Estimates, from a fitted model

# ML-estimated melting temperature T_m [kelvins]; ML-estimated bulk modulus [GPa]; ML-estimated enthalpy of formation ΔH_f [eV/atom]
Sr3MoO6 (Fm-3m), 2298, 111, -2.8
Mg6GeO8, 2308, 151, -2.9
Cs3Sc2Br9, 1023, 14.3, -2.1
BaPd3, 1535, 91, -0.49
Cl6HfK2, 1015, 15.6, -2.3
Y2HgS4, 1672, 73, -1.8
SiGeSe3, 840, 21.8, -0.44
TeSe4, 566, 17.2, -0.01
PbBr4, 394, 11.3, -0.56
Rb3SmCl6, 1065, 15.6, -2.4
CuWMoO6, 1381, 131, -1.8
BaMn3F8, 1255, 67, -3.3
PdAlBr4, 555, 11.8, -1.0
F, 78.0, 4.01, -0.22
CdHg2Se3, 1107, 53, -0.38
CuInAs2Te6, 702, 31.4, -0.14
YbHF (P4/nmm), 1390, 70, -2.4
K6Ge3MoO11, 1285, 47.8, -2.1
Ni34Se11, 1197, 144, -0.19
RbCrZrS4, 1445, 38.1, -1.5
NaReS4, 823, 21.2, -0.59
Al2Pd2S7, 1096, 38.1, -0.75
NbO4, 713, 32.1, -1.8
Tl2Si(SbS3)2, 809, 21.6, -0.48
Cs3Ca3Ti2F17, 1032, 37.5, -3.7
Sr(ClO3)2, 626, 28.5, -0.9
BaIr3, 1808, 136, -0.17
Ca5Dy2Sn2Sb2As6, 1603, 53, -1.1
LiTcS4, 924, 27.5, -0.69
CrAsBr6, 521, 11.6, -0.69
SrSe2O7, 837, 36.1, -1.4
SiCl5, 225, 6.6, -1.3